# Machine-learning estimates for known or invented materials (not simulated directly)

compound, space group, case, functional, remark, result
SrAcGaTiTe6, No. 11, -, ML-PBE0, without LO-TO splitting, highest zone-center phonon 253 cm⁻¹
Ba2CoSnO5, No. 4, -, ML-HSE, -, estimated band gap 2.88 eV
Mo(110) on Sr-ended SrSnO3(010) (orthorhombic perovskite structure), -, -, ML-r2SCAN+rVV10, this method failed a lab check, work of separation 1.14 J/m²
GaIn on amorphous Al2O3 with 7 O/nm² between them, -, -, ML-r²SCAN, a learned potential made the glass, unrelaxed work of separation 2.64 J/m²
hexagonal Tm(0001) on top of cubic CaS(100), -, -, ML-r2SCAN+rVV10, this method failed a lab check, work of separation 1.00 J/m²
tetragonal erbium digermanate, -, -, ML-r2SCAN+U, 4f levels left out, estimated band gap 4.59 eV
Sm2CdS (001) surface, No. 129, -, ML-RPBE, -, adsorption energy of C by RPBE 3.25 eV
KFe10Si3Bi6O27, No. 2, -, ML-r2SCAN+U, -, electron effective mass 4.3 electron masses
MgZrIrPt, F-43m, -, ML-r²SCAN, -, plasma frequency 6.13 eV
tetragonal ZnF2(100)/tetragonal CuInS2(101) heterojunction, -, -, ML-r2SCAN+rVV10 with HSE06 band edges, -, valence offset (film less substrate) -4.06 eV
TaIrNiPt, Pmmm, -, ML-r²SCAN, -, plasma frequency 2.82 eV
melt-quenched amorphous C74Si26 (ρ = 2.815 g/cm³), -, -, ML-r2SCAN+rVV10, a learned potential made the glass, Young's modulus 301 GPa
crystalline Hf3OsC4/Al2O3, -, -, ML-r²SCAN, a learned potential made the glass, unrelaxed work of separation 1.48 J/m²
ordered Ba0.5Sr0.5SiAsP, No. 2, -, ML-HSE, -, estimated band gap 1.28 eV
crystalline Ta3TiN4/HfO2, -, -, ML-r²SCAN, a learned potential made the glass, unrelaxed work of separation 1.28 J/m²
Ba2Ag(PO4)2, C2/m, at 300 K, ML-r²SCAN, -, isotopically pure lattice thermal conductivity 2.77 W/(m K)
IrSnF7, P21/c, -, ML-r²SCAN, -, electronic permittivity 2.85
AuWTeSe3, Pm, -, ML-r2SCAN+rVV10, -, shear modulus 20.8 GPa
monoclinic zinc tungsten oxide, -, Li_Zn center, ML-r2SCAN with HSE06 band edges, further charges may be stable, transition level above valence band (0/-1) 0.69 eV
LiGaSnS4 (112) surface, No. 82, -, ML-r2SCAN+rVV10, -, ionization energy 6.28 eV
monolayer BiOI contacted by NiSi2(111), -, -, ML-r2SCAN+rVV10, -, unrelaxed work of separation 0.28 J/m²
RaPa4O10, No. 129, "O vacancy diffusion, path: the easiest", ML-r2SCAN on a learned potential's paths, -, migration barrier 1.20 eV
Li2BaSiS4, I-42m, -, ML-r²SCAN, -, hole mass 1.06 m_e
melt-quenched amorphous Ge25As9Se39Te27, -, -, ML-r2SCAN+D3, a learned potential made the glass, formation energy -0.05 eV/atom